hexagonal BeSe (P6₃mc), Seᵢ migration, path: the easiest
functional: ML-HSE06 on a learned potential's paths
E_mig: 0.3 eV